* Hf2NiPt (Amm2): ML-r2SCAN free-carrier plasma frequency 3.90 eV
* Ti3Zn2Cu4 (P4mm): ML-r2SCAN free-carrier plasma frequency 3.15 eV